Surrogate-model predictions

At the ML-estimated r2SCAN+rVV10 level, Ta2Se(001) on a rhombohedral Ga2O3(10-11) substrate (remark: this method failed a lab check: work of separation) shows a work of separation of 0.57 J/m^2.